Rough figures, taken from calculations and perturbed at random

At the approximate HSE06 level, the Zn_Ga–Zn_Ga pair in monoclinic InGaZnO4 (IGZO) [P2/m, no. 10] (alloy in an ordered configuration) shows a charge-state transition level (0/1-) referenced to the VBM of 0.72 eV.
According to approximate HSE06, N on B's site next to interstitial H in h-BN [P63/mmc] has a complex binding energy for (N_B-H_i) (q = 0) formed from N_B (q = 0) + H_i (q = 0) (isolated defects minus complex) of 2.58 eV.